Properties predicted by machine learning for materials that may not exist (not calculations):

With ML-r2SCAN, we obtain for ZrV2Al5 (No. 139) a Fermi velocity v_F (rms) of 3.31 ×10⁵ m/s.